# Surrogate-model predictions (not simulated directly)

Q: What does ML-r²SCAN+rVV10 with HSE06 band edges give for monolayer MoTe2 on CuZn(110) (remark: this method failed a lab check)?
A: The barrier height Φ_Bn is 0.5 eV.